Surrogate-model predictions

P63/mmc PdTe(10-10) on I4/mmm Pt2Si(100) by surrogate r2SCAN+rVV10 => interface separation energy 1.49 J/m²
orthorhombic InGaN₂(100) [wurtzite (11-20)] grown on tetragonal Cu₂ZnGeSe₄(001) by surrogate r2SCAN+rVV10 => interface separation energy 1.36 J/m²
trigonal SiTe₂(101̄0) grown on MAX-phase V₂GaC(0001) by surrogate r2SCAN+rVV10 => interface separation energy 2.88 J/m²
orthorhombic PdSi(101) grown on t-HfO₂(101) by surrogate r2SCAN+rVV10 (remark: this method failed a lab check: work of separation) => interface separation energy 0.93 J/m²
Pm-3m Cu3Au(110) on P63/mcm Ti5Si3(10-10) by surrogate r2SCAN+rVV10 => interface separation energy 3.79 J/m²
rhombohedral NiS(101̄1) grown on hexagonal WC(101̄0) by surrogate r2SCAN+rVV10 => interface separation energy 2.25 J/m²
trigonal MgI₂(0001) grown on cubic K₂SiF₆(111) by surrogate r2SCAN+rVV10 => interface separation energy 0.16 J/m²
hexagonal SrPd₅(0001) grown on rhombohedral MgAl₂Se₄(0001) by surrogate r2SCAN+rVV10 (remark: this method failed a lab check: work of separation) => interface separation energy 0.91 J/m²
tetragonal Ti₄O₅(100) grown on face-centered cubic Rh(100) by surrogate r2SCAN+rVV10 => interface separation energy 4.22 J/m²
hexagonal Co(0001) grown on trigonal Ta₂C(011̄1) by surrogate r2SCAN+rVV10 => interface separation energy 4.15 J/m²
hexagonal MoS₂(0001) grown on trigonal Ge₂Sb₂Te₅(0001) by surrogate r2SCAN+rVV10 => interface separation energy 0.28 J/m²
TiSi₂(010) (Cmcm) grown on face-centered cubic Pt(111) by surrogate r2SCAN+rVV10 => interface separation energy 4.77 J/m²
cubic Sc₃InN(100) grown on tetragonal MgF₂(110) by surrogate r2SCAN+rVV10 (remark: this method failed a lab check: work of separation) => interface separation energy 0.83 J/m²
C11b TaNi₂(110) grown on anti-K2NiF4-type Ca₄P₂O(001) by surrogate r2SCAN+rVV10 (remark: this method failed a lab check: work of separation) => interface separation energy 1.69 J/m²
Fm-3m Cu(111) on Pm-3m ZrRu(110) by surrogate r2SCAN+rVV10 => interface separation energy 3.67 J/m²
cubic Nb₃Ge(111) grown on tetragonal Pd₄S(001) by surrogate r2SCAN+rVV10 => interface separation energy 4.66 J/m²